Machine-learning estimates, not calculations

Q: What does ML-estimated HSE give for Sn migration by the interstitial mechanism in Cu2O in Pn-3m (cuprite, charge +4)?
A: The migration barrier is 1.07 eV.

Task: estimate the estimated HSE result for diffusion of oxygen-site tellurium via oxygen vacancies in rhombohedral Al2O3 in R-3c (corundum, q = +1).
Answer: migration barrier 4.63 eV

Q: What does ML-predicted HSE give for diffusion of phosphorus-site nitrogen via phosphorus vacancies in cubic GaP in F-43m (zinc-blende, q = -1)?
A: The migration barrier is 2.73 eV.

Q: What does estimated r²SCAN give for diffusion of interstitial chlorine in cubic Ge in Fd-3m (diamond-cubic, q = -1)?
A: The migration barrier is 1.15 eV.

Task: estimate the ML-r²SCAN result for diffusion of interstitial vanadium in cubic Sc2O3 in Ia-3 (bixbyite, q = +2).
Answer: migration barrier 2.15 eV

Task: estimate the estimated r²SCAN result for diffusion of interstitial rhenium in cubic Si in Fd-3m (diamond-cubic, q = +2).
Answer: migration barrier 1.57 eV

Q: What does ML-predicted r²SCAN give for diffusion of interstitial nickel in cubic BAs in F-43m (zinc-blende, q = +1)?
A: The migration barrier is 1.16 eV.

Q: What does ML-r²SCAN give for diffusion of titanium-site gold via titanium vacancies in cubic TiC in Fm-3m (rock-salt)?
A: The migration barrier is 5.24 eV.

Q: What does surrogate HSE give for diffusion of interstitial oxygen in cubic InP in F-43m (zinc-blende, q = -2)?
A: The migration barrier is 1.86 eV.

Task: estimate the ML-r²SCAN result for diffusion of oxygen-site sulfur via oxygen vacancies in cubic Y3Al5O12 in Ia-3d (garnet, q = 0).
Answer: migration barrier 3.6 eV

Q: What does surrogate r²SCAN give for diffusion of interstitial chlorine in cubic Y2O3 in Ia-3 (bixbyite, q = -1)?
A: The migration barrier is 1.62 eV.

Task: estimate the estimated r²SCAN result for diffusion of interstitial platinum in rhombohedral LiTaO3 in R3c (rhombohedral, q = +2).
Answer: migration barrier 2.11 eV

Task: estimate the estimated r²SCAN result for diffusion of rhodium-site palladium via rhodium vacancies in cubic Rh in Fm-3m (fcc).
Answer: migration barrier 1.84 eV

Task: estimate the ML-estimated r²SCAN result for diffusion of interstitial sulfur in rhombohedral YOF in R-3m (rhombohedral, q = -2).
Answer: migration barrier 1.57 eV

Q: What does ML-r²SCAN give for diffusion of magnesium-site barium via magnesium vacancies in cubic MgO in Fm-3m (rock-salt, q = -2)?
A: The migration barrier is 2.63 eV.

Q: What does ML-r²SCAN give for diffusion of gallium-site cadmium via gallium vacancies in hexagonal GaN in P63mc (wurtzite, q = -4)?
A: The migration barrier is 2.22 eV.